Rough figures, taken from calculations and perturbed at random.

Density functional theory with approximate r²SCAN (Ansatz, on a learned potential's structure, mesh ang: 32) puts the segregation energy per defect for a Σ13(134) grain boundary in Ir with C in hole 3 and F for its roomy atom and N for its tight atom at -0.30 eV.
For diffusion of the Zn_{Ni}-V_{Ni} complex in fcc nickel, the activation energy of diffusion at the approximate r²SCAN level of theory is 1.9 eV.
Going by approximate r²SCAN (VASP, unrelaxed), the shift of the electron barrier for P for Ge in plane 5 (site 3, with 2 Ge and 2 Si as neighbours) at a contact of amorphous Ti0.50(Si,Ge)0.50 on Si0.5Ge0.5, sample 22 should be -0.9 eV.
Result for diffusion of the Mn_{Ni}-V_{Ni} complex in fcc nickel, approximate r²SCAN level, activation energy of diffusion: about 2.6 eV.
When the InₓAl₁₋ₓP (x = 0.25)–InₓGa₁₋ₓAs (x = 0.0625) heterointerface, pseudomorphic on GaAs(001) is treated with approximate HSE06 + spin-orbit coupling, the electron barrier from the first layer into the second is -0.2 eV.
For a system consisting of the (Sc_{Ga} + Gaᵢ) complex in α-gallium mononitride (remark: the host may rearrange around Sc_Ga–Ga_i(0); the host may rearrange around Sc_Ga–Ga_i(-1)), the approximate r²SCAN metastable transition level above valence band (0/-1) is 2.1 eV.
The approximate HSE06 data give the partition energy (inside Ge less inside Si) for Zn_Ge or Zn_Si at the Ge/Si(111) interface (1.95×10¹⁴ per cm²) as about -1.0 eV.
Here the segregation energy per defect for a Σ13(510) grain boundary in Mo with substitutional S at the loose site is given by approximate r²SCAN as -1.5 eV.
Property: electron barrier from the lower sheet into the upper; system: the GaTe/BiTeI vdW heterojunction; approximate r²SCAN+rVV10 with HSE06 band edges value: 1.70 eV.
